Estimates, from a fitted model

Table. ML-estimated lattice constant a [Å].
Fm-3m TiTl2Cl6: 9.59
P6_3/mmc MoSrN2: 3.199
Fd-3m ZnCr0.74Fe1.26O4: 8.35
P6/mmm GaNi6LuGe5: 6.090
P6_3/mmc TaSe1.98O0.02: 3.406
Pm-3m LuC: 4.425
F-43m Ga2Se2.2Te0.8: 7.91
F-43m Pd4CdYb: 7.28
Im-3m Cr0.95Mn0.05: 3.894
P6_3mc AuSnZr: 4.510
I4/mmm Mn2BaSi2: 4.168
R32 FeZn2LiBr2O3: 5.303
P-6m2 PbCuYb: 4.868
P6/mmm HfB3Sb2: 3.806
P3_121 Ge0.26Si0.74O2: 5.225
I41md Nb0.74Hf0.26Sb: 3.940
P-6 As7Fe12Gd2: 8.90
P213 RbLi2H3S3O12: 8.07
P-3m1 Sr2BaTe3: 5.181
Fd-3m Zn0.1Mn0.3FeCo1.4O4: 8.47
I4_1/amd Gd0.16Er0.84VO4: 7.19
Fm-3m BiPd2Hf: 6.72
R3m Na6As4Pb3S16: 8.68
I-42d BSi2As0.95Sb0.05: 5.412